Approximate values: calculated results with some random noise added.

Turning to substitutional F on the S site paired with substitutional Se on the S site (FS–SeS) in 2H-MoS2 (remark: F_S–Se_S(-1) has its parts in two layers), the approximate r²SCAN binding energy (energy released on pairing) for F_S (q = -1) + Se_S (q = 0) ⇌ (F_S–Se_S) (q = -1) amounts to about -0.1 eV.
Q: What is the approximate HSE06 binding energy (energy released on pairing) for neutral pair from neutral constituents for substitutional Si on the La site paired with a H interstitial defect (Si_La–H_i) in hexagonal La2O3? A: about 3.4 eV.
In the case of Fm-3m HfN(100)/I4/mmm Dy2O2Te(103) (remark: this method failed a lab check: a barrier's change between two metals on one substrate; 4f levels left out), the E_F − E_v at the interface from approximate r2SCAN+rVV10 with HSE06 band edges is 1.00 eV.
For the highest transition-state energy among solute hops of diffusion of O-site N via O vacancies in zircon-type ZrSiO4 (I4_1/amd, q = -1) (remark: At the highest saddle the closed shell isn't the lowest electronic state), approximate r²SCAN yields 4.1 eV.
For Fm-3m Al(111)/Fm-3m CdO(100) (remark: this method failed a lab check: work of separation), approximate r2SCAN+rVV10 gives the W_sep as 2.11 J/m².
For Al on Zn's site next to interstitial F in InGaZnO4 (P2/m, an ordered alloy) (remark: the host may rearrange around Al_Zn–F_i(+1)), approximate r²SCAN gives the charge-state transition level (+1/0) referenced to the VBM as -0.12 eV.
Checked the approximate HSE06 binding energy (energy released on pairing) for neutral pair from neutral constituents for substitutional Mn on the Ga site paired with substitutional Sc on the Ga site (MnGa–ScGa) in hexagonal GaN and got 0.06 eV.
For Te substituting for Ge or Si at the Ge/Si(001) heterointerface (1.69 x 10^14 cm^-2), the approximate r²SCAN substitutional impurity energy in the bulk of the germanium, referenced to the principal interfacial site is 0.13 eV.
We consider substitutional Sn on the In site paired with a F interstitial defect (Sn_In–F_i) in InGaZnO4 (indium gallium zinc oxide) (P2/m, ordered alloy) (remark: Sn_In–F_i(+1) is lower with its parts further apart; the host may rearrange around Sn_In–F_i(+1); Sn_In–F_i can rearrange into a lower defect; F_i can rearrange into a lower defect), for which the approximate HSE06 binding energy (energy released on pairing) for Sn_In (q = +1) + F_i (q = 0) ⇌ (Sn_In–F_i) (q = +1) is 0.02 eV.
At the approximate r2SCAN (VASP, relaxed, spin orbit: False) level, the dopant segregation energy referenced to the bulk for substitutional B on Si site 4 (1 Hf and 4 Si neighbors) in layer 2 of the a-Hf0.50Si0.50/Si interface (sample 1) is about -0.37 eV.
Going by approximate r²SCAN, the lowest energy found at a separation of 5.87 Å relative to the nearest-neighbor pair (charge state +2) for substitutional S on the As site paired with substitutional S on the As site (SAs–SAs) in CuAu-I ordered In0.5Ga0.5As (P-4m2, ordered alloy) should be about 0.01 eV.
In the approximate r²SCAN description of Au migration by the interstitial mechanism in ZrSiO4 (I41/amd, zircon-type, charge -1), the migration barrier E_m in the [0 0 1] direction is about 0.42 eV.
The approximate r2SCAN (VASP, relaxed) data give the dopant segregation energy referenced to the bulk for Se for Ge in plane 1 (site 7, with 3 Ti, 1 Ge and 2 Si as neighbours) at a contact of amorphous Ti0.50(Si,Ge)0.50 on Si0.5Ge0.5, wide sample 2 as about -1.91 eV.
With the approximate r²SCAN functional, the lowest energy found at a separation of 4.21 Å relative to the nearest-neighbor pair (charge state -3) for substitutional C on the O site paired with substitutional La on the Zr site (CO–LaZr) in ordered Hf0.5Zr0.5O2 (Pc, ordered alloy) works out to -0.5 eV.
The table lists the approximate r2SCAN with HSE06 band edges E_F − E_v at the interface for a Ti3Cu4/Si(110) Schottky junction (remark: this method failed its lab check) as 0.60 eV.
